Approximate values from a learned model for materials that may not exist.

Calculations on a native O interstitial in Bi12PtO20 (space group No. 197) (in the growth that favours it most) with ML-r2SCAN with HSE06 band edges (remark: further charges may be stable) yield a formation energy (EF = Eg/2) of 1.1 eV.
With an ML model of a learned potential, we obtain for non-crystalline S-Ge-Ga (18 at.% Ge and 8 at.% Ga, balance S) a mass density ρm of 2.4 g/cm3.
With ML-r²SCAN, we obtain for the (124) surface of Y3Cu4Al2 (space group Amm2) a work function Φ of 3.5 eV.
With ML-r2SCAN on a learned potential's paths, we obtain for H diffusion via vacancies in KC3ON4H (space group No. 43) (ion charge: 2, path: the easiest) a migration energy of 0.9 eV.